Output of a DFT surrogate for materials that may not exist (not simulated directly).

[ML-DFT-r2SCAN] Ba3Tb2Si2 [Immm]: 13 component of the elastic stiffness tensor in Voigt notation = 17 GPa
[ML-DFT-r2SCAN] Mo2RhPd2 [I4/mmm]: 13 component of the elastic stiffness tensor in Voigt notation = 177 GPa